# Predictions of a model fitted to DFT (not first-principles results)

We ran ML-r2SCAN on P-doped Pt at 500 K and found that its free energy of segregation to grain boundaries is -1.46 eV.